According to ML-r2SCAN, K2Y3BO4N2 (space group R-3m) (at 300 K) has a heat-capacity-weighted phonon–phonon linewidth in per cent of frequency of 1.86.
At the ML-r2SCAN level, ScSbOF4 (space group P4/mmm) (at 300 K) shows a heat-capacity-weighted phonon–phonon linewidth in per cent of frequency of 5.93.
At the ML-r2SCAN level, Gd3Ga5TiO14 (space group C2/c) (at 300 K) shows a heat-capacity-weighted phonon–phonon linewidth in per cent of frequency of 3.34.
According to ML-r2SCAN+U, NaMgCl3 (space group Pnma) (at 300 K) has a heat-capacity-weighted phonon–phonon linewidth in per cent of frequency of 5.59.
According to ML-r2SCAN, HoSi2F11 (space group Ibam) (at 300 K) has a heat-capacity-weighted phonon–phonon linewidth in per cent of frequency of 3.86.
According to ML-r2SCAN, Ca6LaSc(BO3)6 (space group R-3) (at 300 K) has a heat-capacity-weighted phonon–phonon linewidth in per cent of frequency of 4.55.
At the ML-r2SCAN+rVV10 level, NbS3 (space group P2_1/c) (at 300 K) shows a heat-capacity-weighted phonon–phonon linewidth in per cent of frequency of 0.96.
According to ML-r2SCAN+U, AgCrSeF4 (space group P-1) (at 300 K) has a heat-capacity-weighted phonon–phonon linewidth in per cent of frequency of 5.34.